Surrogate-model predictions

Calculations on Ir(100) on PrPt2(110) with estimated r2SCAN+rVV10 yield an interfacial work of separation of 4.4 J/m².

Calculations on P63/mmc Hf(0001) on Pnma SrZnO2(100) with estimated r2SCAN+rVV10 (remark: this method failed a lab check: work of separation) yield an interfacial work of separation of 2.6 J/m².

With estimated r2SCAN+rVV10, we obtain for P6/mmm TiB2(0001) on Cmcm Ta3N5(001) (remark: this method failed a lab check: work of separation) an interfacial work of separation of 4.8 J/m².

With estimated r2SCAN+rVV10, we obtain for Ti2GaC(0001) on Cs2TeCl6(100) (remark: this method failed a lab check: work of separation) an interfacial work of separation of 0.7 J/m².

Calculations on hexagonal Co(10-10) on Ag2ZnSiS4(010) with estimated r2SCAN+rVV10 (remark: this method failed a lab check: work of separation) yield an interfacial work of separation of 1.6 J/m².

Calculations on FeNi3(100) on Ni3Sn4(100) with estimated r2SCAN+rVV10 yield an interfacial work of separation of 3.4 J/m².

Calculations on ZrN(100) on Ba2ZnSb2(010) with estimated r2SCAN+rVV10 (remark: this method failed a lab check: work of separation) yield an interfacial work of separation of 0.9 J/m².

With estimated r2SCAN+rVV10, we obtain for Mo(110)/MgTiO3(0001) (ilmenite type) (remark: this method failed a lab check: a work of adhesion's change between two substrates) an interfacial work of separation of 1.4 J/m².

With estimated r2SCAN+rVV10, we obtain for C2/m Ga2O3(100) on C2/c BiO2(11-1) an interfacial work of separation of 0.6 J/m².

Calculations on Nb4O5(100) on AgTaF6(001) with estimated r2SCAN+rVV10 (remark: this method failed a lab check: work of separation) yield an interfacial work of separation of 1.7 J/m².

Calculations on CsICl2(01-12) on ZnO(10-10) with estimated r2SCAN+rVV10 yield an interfacial work of separation of 0.5 J/m².

With estimated r2SCAN+rVV10, we obtain for NdTe(100) on monoclinic ZrO2(110) (remark: this method failed a lab check: work of separation) an interfacial work of separation of 1 J/m².